crystal	theory	remark	density [g cm⁻³]
a-Y$_{0.39}$Si$_{0.39}$Al$_{0.22}$O$_x$N$_y$ (N/(N+O) = 0.5)	ML-r2SCAN+rVV10	a learned potential made the glass	4.0
a-Hf$_{0.97}$Al$_{0.03}$O$_x$N$_y$ (N/(N+O) = 0.5)	ML-r2SCAN+rVV10	a learned potential made the glass	10.0
a-Cs$_{36}$Mg$_{17}$Se$_{47}$	ML-r2SCAN+rVV10	a learned potential made the glass	4.2
a-La$_2$O$_3$-HfO$_2$-ZrO$_2$ (35.1 mol% La$_2$O$_3$ and 27 mol% ZrO$_2$, balance HfO$_2$)	ML-r2SCAN+rVV10	a learned potential made the glass	6.9